Estimates, from a fitted model

Columns: ML-estimated refractive index; ML-estimated formation enthalpy per atom [eV/atom]; ML-estimated Hill shear modulus [gigapascals]; ML-estimated bandgap [eV]; ML-estimated compression modulus [gigapascals]
Li0.7Na0.3HgCl3H4O2 is 1.7, -1.1, 7.9, 4.12, 19.9
Fe2Zr3Ca3O12 is 2.1, -3.2, 79, 2.43, 154
RbLiCaMnSb2 is 3.3, -0.72, 18, 0.74, 27.7
BaNb6S16 is 3.4, -1.1, 28, 0.91, 51
CoRbBr3 is 1.8, -1.3, 7.4, 2.90, 16.8
Tl2SiCl6 (Fm-3m, cubic) is 1.9, -1.3, 7.7, 4.49, 17.2
Ca(NdO2)2 is 2.0, -3.6, 59, 4.98, 113
CsIBr2 (R-3m, rhombohedral) is 1.9, -1.2, 4.8, 2.44, 9.1
SrNa2S2O8 is 1.5, -2.3, 24, 7.51, 47.2
Co4Si2O9H2 is 1.8, -1.9, 46, 3.75, 101
In3TmN4 is 2.7, -0.55, 71, 1.65, 150
TeMn0.76Cd0.24 is 2.8, -0.50, 12, 2.02, 35.4
In0.5Al0.5GaS3 is 2.3, -1.0, 22, 3.14, 42.1
Ba2NBr is 2.3, -1.5, 19, 1.92, 40.6
Cl3In is 1.8, -1.4, 7.8, 5.10, 13.4
LiPdH4C2BrS6 is 2.1, -0.26, 6.9, 2.53, 12.9
LiSr4Sb3O12 is 1.9, -2.5, 64, 4.22, 132
HgTa3I17 is 2.8, -0.45, 6.5, 1.40, 11.4
Hf2N2O is 2.6, -2.5, 100, 2.90, 213
Ag6Cs3SbAs2 is 2.9, -0.28, 10, 0.93, 25.4
Zn2CdSb2O8 is 2.0, -1.7, 52, 3.21, 144
Rb2As2PbO7 (C2/c, monoclinic) is 1.8, -1.7, 19, 3.82, 37.9
Co2Rb2Se3O12 is 1.7, -1.2, 21, 3.44, 35.5
ScTeI is 2.9, -1.4, 15, 1.51, 21.8